{"formula": "amorphous (La2O3)0.46(GeO2)0.292(HfO2)0.248", "xc": "ML-r2SCAN with HSE06's shift", "remark": "a learned potential made the glass; this method failed a lab check", "refractive index at 633 nm": 2.009}
{"formula": "amorphous Hf69Ti31 oxide", "xc": "ML-r2SCAN with HSE06's shift", "remark": "a learned potential made the glass; this method failed a lab check", "refractive index at 633 nm": 2.188}
{"formula": "amorphous (Al2O3)0.471(HfO2)0.279(SiO2)0.25", "xc": "ML-r2SCAN with HSE06's shift", "remark": "a learned potential made the glass; this method failed a lab check", "refractive index at 633 nm": 1.738}
{"formula": "amorphous (B2O3)0.45(Sc2O3)0.351(CaO)0.198", "xc": "ML-r2SCAN with HSE06's shift", "remark": "a learned potential made the glass; this method failed a lab check", "refractive index at 633 nm": 1.786}
{"formula": "amorphous (ZnO)0.746(Y2O3)0.183(HfO2)0.071", "xc": "ML-r2SCAN with HSE06's shift", "remark": "a learned potential made the glass; this method failed a lab check", "refractive index at 633 nm": 2.018}
{"formula": "amorphous Bi0.95Al0.05O0.814N0.458", "xc": "ML-r2SCAN with HSE06's shift", "remark": "a learned potential made the glass; this method failed a lab check", "refractive index at 633 nm": 2.534}
{"formula": "amorphous (TiO2)0.62(Al2O3)0.17(GeO2)0.14(SiO2)0.07", "xc": "ML-r2SCAN with HSE06's shift", "remark": "a learned potential made the glass; this method failed a lab check", "refractive index at 633 nm": 2.057}
{"formula": "amorphous (ZnO)0.561(In2O3)0.173(Al2O3)0.158(Ga2O3)0.108", "xc": "ML-r2SCAN with HSE06's shift", "remark": "a learned potential made the glass; this method failed a lab check", "refractive index at 633 nm": 1.933}
{"formula": "amorphous (B2O3)0.457(SiO2)0.268(Na2O)0.118(GeO2)0.157", "xc": "ML-r2SCAN with HSE06's shift", "remark": "a learned potential made the glass; this method failed a lab check", "refractive index at 633 nm": 1.495}
{"formula": "amorphous (Lu2O3)0.399(ZrO2)0.601", "xc": "ML-r2SCAN with HSE06's shift", "remark": "a learned potential made the glass; this method failed a lab check", "refractive index at 633 nm": 2.065}
{"formula": "amorphous (ZrO2)0.604(HfO2)0.297(Al2O3)0.099", "xc": "ML-r2SCAN with HSE06's shift", "remark": "a learned potential made the glass; this method failed a lab check", "refractive index at 633 nm": 2.097}
{"formula": "amorphous (In2O3)0.7(Ga2O3)0.18(Ta2O5)0.12", "xc": "ML-r2SCAN with HSE06's shift", "remark": "a learned potential made the glass; this method failed a lab check", "refractive index at 633 nm": 2.080}
{"formula": "amorphous La64Al36 oxide", "xc": "ML-r2SCAN with HSE06's shift", "remark": "a learned potential made the glass; this method failed a lab check", "refractive index at 633 nm": 1.949}
{"formula": "amorphous (GeO2)0.671(Ga2O3)0.242(ZnO)0.087", "xc": "ML-r2SCAN with HSE06's shift", "remark": "a learned potential made the glass; this method failed a lab check", "refractive index at 633 nm": 1.789}
{"formula": "amorphous (Al2O3)0.272(SiO2)0.529(B2O3)0.199", "xc": "ML-r2SCAN with HSE06's shift", "remark": "a learned potential made the glass; this method failed a lab check", "refractive index at 633 nm": 1.519}
{"formula": "amorphous Hf88Al12 oxynitride with 24% N", "xc": "ML-r2SCAN with HSE06's shift", "remark": "a learned potential made the glass; this method failed a lab check", "refractive index at 633 nm": 2.243}
{"formula": "amorphous Zn66N34 (mass density 2.382 g cm⁻³)", "xc": "ML-r2SCAN with HSE06's shift", "remark": "a learned potential made the glass; this method failed a lab check", "refractive index at 633 nm": 2.85}
{"formula": "amorphous Si87Bi13 oxynitride with 73% N", "xc": "ML-r2SCAN with HSE06's shift", "remark": "a learned potential made the glass; this method failed a lab check", "refractive index at 633 nm": 2.033}
{"formula": "amorphous (La2O3)0.265(Bi2O3)0.25(TeO2)0.333(PbO)0.152", "xc": "ML-r2SCAN with HSE06's shift", "remark": "a learned potential made the glass; this method failed a lab check", "refractive index at 633 nm": 2.171}
{"formula": "amorphous (SnO2)0.84(HfO2)0.16", "xc": "ML-r2SCAN with HSE06's shift", "remark": "a learned potential made the glass; this method failed a lab check", "refractive index at 633 nm": 2.068}
{"formula": "amorphous H50Ta20Si17W13 at 1.552 g/cm³", "xc": "ML-r2SCAN with HSE06's shift", "remark": "a learned potential made the glass; this method failed a lab check", "refractive index at 633 nm": 2.339}
{"formula": "amorphous (La2O3)0.869(TiO2)0.131", "xc": "ML-r2SCAN with HSE06's shift", "remark": "a learned potential made the glass; this method failed a lab check", "refractive index at 633 nm": 2.091}
{"formula": "amorphous (ZrO2)0.889(Ga2O3)0.111", "xc": "ML-r2SCAN with HSE06's shift", "remark": "a learned potential made the glass; this method failed a lab check", "refractive index at 633 nm": 2.142}
{"formula": "amorphous Si17B55H28 (at.%, mass density 1.751 g cm⁻³)", "xc": "ML-r2SCAN with HSE06's shift", "remark": "a learned potential made the glass; this method failed a lab check", "refractive index at 633 nm": 2.83}